# A fitted model's guesses for real and hypothetical materials (not calculations)

At the ML-r2SCAN+rVV10 level, NbGa3(001) (I4/mmm) with a ScF3(110) (Pm-3m) overlayer (remark: this method failed a lab check) shows a W_sep of 0.90 J/m².
At the ML-r2SCAN+rVV10 with HSE06 band edges level, Fm-3m KI(100) on Ibam Na3AgO2(001) shows a valence band step from Na3AgO2 to KI of -2.19 eV.
At the ML-r2SCAN level, trigonal W2TiO8 (P-3m1, no. 164) (remark: without LO-TO splitting) shows an ω_max(Γ) of 1048 cm⁻¹.
At the ML model of a learned potential level, non-crystalline Al0.59La0.21Y0.2O1.5 shows a density of 4.26 g/cm³.
At the ML-GW (G₀W₀@r2SCAN) level, NaGdHgF6 (P3) shows a predicted energy gap of 6.82 eV.
According to ML-RPBE, a (121) slab of tetragonal SbIr4 (I4/m, no. 87) has an Ead of O using RPBE of 0.82 eV.
At the ML model of a dielectric-dependent hybrid with spin–orbit coupling level, β-Al1.5Ga0.5O3/β-Ga2O3 on β-Ga2O3(001) (remark: this method failed a lab check) shows a valence band step from β-Ga2O3 to β-Al1.5Ga0.5O3 of -0.26 eV.
At the ML-r2SCAN+rVV10 level, orthorhombic Ti2NbTaAs6 (Fmm2, no. 42) shows a ΔHf of -0.71 eV/atom.
At the ML-r2SCAN+U level, tetragonal MnEu2Si2O7 (P-421m, no. 113) (calculated at 300 K) shows a monoisotopic lattice thermal conductivity of 1.41 W m⁻¹ K⁻¹.
According to ML-r2SCAN+rVV10, Cu(100) (Fm-3m) with a CuGaSe2(103) (I-42d) overlayer, lattice match 4 (remark: this method failed a lab check) has a W_sep of 1.70 J/m².
According to ML-r2SCAN, Sc9Ni7RuAu7 (P21/c) has a Drude plasma energy ħΩ_p of 2.80 eV.
At the ML-r2SCAN level, a Ti2In5/AlGaN2(0001) Schottky junction shows an energy per unit interface area of 0.76 J/m².
According to ML-r2SCAN+rVV10, single-layer PtSe2 supported on AuIn2(111) has a Wad (unrelaxed) of 0.58 J/m².
At the ML-r2SCAN level, non-crystalline Al0.82Y0.18O1.5 (remark: a learned potential made the glass) shows a formation energy per atom of -3.25 eV/atom.
According to ML-r2SCAN+rVV10 with HSE06 band edges, Ho_Cd in rhombohedral CdHgTeSe (R3m, no. 160) (remark: further charges may be stable; 4f levels left out) has a (0/+1) charge transition level above the VBM of 0.36 eV.
According to ML-r2SCAN with HSE06's shift, non-crystalline Ta0.46Pb0.4Ti0.14O1.83 (remark: a learned potential made the glass; this method failed a lab check) has a predicted Tauc gap energy ET of 3.95 eV.
According to ML-r2SCAN, amorphous La41Te22Ca31Zr6 (remark: a learned potential made the glass) has a formation energy per atom of -0.55 eV/atom.
According to an ML model of the study of a defect (r2SCAN, against HSE06's band edges), H_i in monoclinic Be2Si2AsP3 (C2, no. 5) (remark: further charges may be stable) has a defect formation energy (DFE) with EF at the center of the band gap, under defect-favoring growth conditions of 1.87 eV.
According to ML-r2SCAN, monoclinic Pd2Mg2CaSe7 (C2/m, no. 12) has a bulk modulus of 51.5 GPa.
According to ML-r2SCAN+rVV10, monoclinic Sc2Mg2Te5 (C2/c, no. 15) has a bulk modulus of 46.2 GPa.
According to an ML model of a dielectric-dependent hybrid with spin–orbit coupling, the junction between SrHfO3 and KTa0.25Nb0.75O3, (001) orientation, at the in-plane lattice constant of Ca0.5Pb0.5ZrO3 (remark: this method failed a lab check) has a valence band step from KTa0.25Nb0.75O3 to SrHfO3 of -0.58 eV.
At the ML-PBEsol level, hexagonal PaU3Ge5 (P63/mcm, no. 193) shows a room-temperature resistivity of 95 micro-ohm cm.
According to ML-r2SCAN with HSE06 band edges, Sr_Au in cubic SnAuSc (F-43m, no. 216) (remark: further charges may be stable) has a (0/+1) charge transition level above the VBM of 0.12 eV.
At the ML-r2SCAN+rVV10 level, amorphous Mg62Al38 oxynitride with 14% N (remark: a learned potential made the glass) shows an elastic modulus (E) of 136 GPa.
According to ML-r2SCAN+rVV10, non-crystalline In0.38Ta0.25Sn0.22W0.15O2.08 (remark: a learned potential made the glass) has an elastic modulus (E) of 95 GPa.
According to ML-r2SCAN, hexagonal NiZnSr2C2 (P-6m2, no. 187) has a G of 36.4 GPa.
According to ML-r2SCAN+rVV10 with HSE06 band edges, a GaP(110) (F-43m)/AlSb(110) (F-43m) stack has a valence band step from AlSb to GaP of -0.36 eV.
At the ML-r2SCAN+rVV10 level, monoclinic C3H5RbN4O3As (P21/c, no. 14) shows an electron effective mass of 6.7 m0.
According to ML-r2SCAN, a (100) slab of monoclinic Zn9Rh3Sc2 (C2/c, no. 15) has a work function Φ of 3.99 eV.
At the ML-r2SCAN+rVV10 level, MgS4F (P-1) shows a hole effective mass of 1.77 m0.
At the ML-r2SCAN+rVV10 level, Sc2Cr3O12 (R-3) shows a hole effective mass of 11.5 m0.
According to ML-r2SCAN with hybrid band edges, amorphous Ta0.8Nb0.2O1.52N0.65 on monolayer WS2 (remark: a learned potential made the glass; this method failed a lab check) has a conduction band step from WS2 to Ta0.8Nb0.2O1.52N0.65 of 0.10 eV.